Values estimated by a neural network for materials that may not exist (not first-principles results):

Crystal & Space group & Functional & Remark & Predicted band gap [eV] \\
\hline
orthorhombic Y$_3$CrWN$_7$ & Cmcm & ML-r2SCAN meta-GGA & - & 1.15 \\
AlBH4 & F-43m & ML-r2SCAN+rVV10 & - & 3.08 \\
orthorhombic CsAsO$_3$ & Pnma & ML-r2SCAN+rVV10 & - & 4.23 \\
orthorhombic W$_4$Mn$_6$GeSi & Ama2 & ML-DFT (PBEsol) & - & 0.00 \\
tetragonal Ti$_4$Co$_5$In & P4/mmm & ML-DFT (PBEsol) & - & 0.00 \\
trigonal Na$_2$Ga$_4$O$_7$ & P3c1 & ML-r2SCAN meta-GGA & - & 3.00 \\
trigonal Ti$_6$Mn$_2$SbO$_8$ & P-31m & ML-r2SCANh & - & 0.00 \\
hexagonal SrCuO$_2$ & P6$_3$/mmc & ML-r2SCAN+U & - & 0.39 \\
Cs2NaTmCl6 & Fm-3m & ML-r2SCAN meta-GGA & 4f levels left out & 5.97 \\
triclinic CaTiSe$_3$ & P1 & ML-r2SCAN meta-GGA & - & 0.38 \\
tetragonal Sc$_2$HfPt$_9$ & P4/mmm & ML-r2SCAN meta-GGA & - & 0.00 \\
trigonal Mn$_2$GeI$_6$ & P-31m & ML-r2SCAN+U+rVV10 & - & 2.78 \\